Surrogate-model predictions for real and hypothetical materials (not simulated directly)

Calculations on the interface of KTaO$_3$ with Sr$_{0.5}$Pb$_{0.5}$ZrO$_3$, (001) orientation, at the in-plane lattice constant of SrTiO$_3$ with an ML model of a dielectric-dependent hybrid with spin–orbit coupling (remark: this method failed a lab check) yield a ΔE$_c$ (Sr$_{0.5}$Pb$_{0.5}$ZrO$_3$ relative to KTaO$_3$) of 1.43 eV.